ML-r2SCAN meta-GGA gives InYO$_{2}$Te in Cmc2$_{1}$ an ionic permittivity of 9.4.